crystal, method, remark, estimated optical gap E_opt from Tauc extrapolation [eV]
amorphous Ge32Te27S14Se27, ML-r²SCAN with HSE06's shift, a learned potential made the glass; this method failed a lab check, 1.0
amorphous La59Al21Pb20 oxynitride with 27% N, ML-r²SCAN with HSE06's shift, a learned potential made the glass; this method failed a lab check, 2.9
a-(Ta2O5)0.308(SiO2)0.601(La2O3)0.091, ML-r²SCAN with HSE06's shift, a learned potential made the glass; this method failed a lab check, 5.1
a-In7Te44Se49 (at.%), ML-r²SCAN with HSE06's shift, a learned potential made the glass; this method failed a lab check, 0.7
a-Ge30Si4P15Te51 (at.%), ML-r²SCAN with HSE06's shift, a learned potential made the glass; this method failed a lab check, 0.5
a-(MgO)0.636(Al2O3)0.156(TiO2)0.208, ML-r²SCAN with HSE06's shift, a learned potential made the glass; this method failed a lab check, 4.6
a-(Ta2O5)0.453(Nb2O5)0.434(ZrO2)0.113, ML-r²SCAN with HSE06's shift, a learned potential made the glass; this method failed a lab check, 4.3
a-(P2O5)0.887(TiO2)0.113, ML-r²SCAN with HSE06's shift, a learned potential made the glass; this method failed a lab check, 4.7
a-(B2O3)0.639(SiO2)0.18(MgO)0.18, ML-r²SCAN with HSE06's shift, a learned potential made the glass; this method failed a lab check, 7.6
a-Si26As4Se70 (at.%), ML-r²SCAN with HSE06's shift, a learned potential made the glass; this method failed a lab check, 2.2
amorphous Ta83Nb17 oxide, ML-r²SCAN with HSE06's shift, a learned potential made the glass; this method failed a lab check, 4.5
a-(SiO2)0.947(B2O3)0.053, ML-r²SCAN with HSE06's shift, a learned potential made the glass; this method failed a lab check, 8.2
amorphous Sb22La42Hf36, ML-r²SCAN with HSE06's shift, a learned potential made the glass; this method failed a lab check, 2.4
amorphous As44Sb27Se29, ML-r²SCAN with HSE06's shift, a learned potential made the glass; this method failed a lab check, 0.8
a-Ge3Si9Te35Se53 (at.%), ML-r²SCAN with HSE06's shift, a learned potential made the glass; this method failed a lab check, 1.0
a-(SiO2)0.51(BaO)0.36(ZrO2)0.13, ML-r²SCAN with HSE06's shift, a learned potential made the glass; this method failed a lab check, 5.8